crystal	theory	remark	mass density (ρ) [g/cc]
Al0.75Zr0.25O0.65N0.65 glass	ML-r²SCAN+rVV10	a learned potential made the glass	3.9
glassy Ga63Sn31Y6 (at.%)	ML-r²SCAN	a learned potential made the glass	6.1
amorphous Sc28W26Te46	ML-r²SCAN+rVV10	a learned potential made the glass	7.3
(Nb2O5)0.567(SrO)0.333(Ta2O5)0.1 glass	ML-r²SCAN+rVV10	a learned potential made the glass	4.8